Estimated by a model fitted to DFT

- bcc Nb(111) on antifluorite Ir2P(111): surrogate r²SCAN+rVV10 work of interfacial separation 6.06 J/m²
- perovskite GdGaO3(001) on rhombohedral KLaO2(10-14): surrogate r²SCAN+rVV10 work of interfacial separation 1.11 J/m²
- MAX-phase Ti2AlN(10-10) on tetragonal FePt(001): surrogate r²SCAN+rVV10 work of interfacial separation 2.96 J/m²
- hexagonal WS2(0001) on zircon-type NbBO4(100): surrogate r²SCAN+rVV10 work of interfacial separation 0.37 J/m²
- Cmcm TiSi2(001) on P6/mmm ThNi2(10-10): surrogate r²SCAN+rVV10 work of interfacial separation 4.5 J/m²
- rutile RuO2(110) on fcc Pd(100): surrogate r²SCAN+rVV10 work of interfacial separation 2.01 J/m²
- cubic ZrMo2(100) on cubic RhSi(100): surrogate r²SCAN+rVV10 work of interfacial separation 3.9 J/m²
- hexagonal NbSi2(0001) on tetragonal Hf2Si(101): surrogate r²SCAN+rVV10 work of interfacial separation 3.63 J/m²